Machine-learning estimates for materials that may not exist (not first-principles results):

MnZr₂B₂ (P4/mbm, no. 127); ML-DFT-r2SCAN; Poisson ratio: 0.18
Pt₅Sc₂Si (Imm2, no. 44); ML-DFT-r2SCAN; Poisson ratio: 0.35